Output of a DFT surrogate for real and hypothetical materials (not first-principles results)

Within ML-r²SCAN, a (0 3 1) slab of Au5Ga3 (space group Pbam) is found to have a surface formation energy of 0.6 J/m2.
Within ML-GGA-PBEsol, the (110) surface of Na3FeO4 (space group Pm-3m) is found to have a surface formation energy of 0.5 J/m2.
Within ML-r²SCAN, a (1 0 1) slab of SSiTh (space group I4/mmm) is found to have a surface formation energy of 1.1 J/m2.
A (1 0 0) slab of CaGeO6W (space group Pna21) was studied in ML-r²SCAN, where its surface formation energy equals 1.1 J/m2.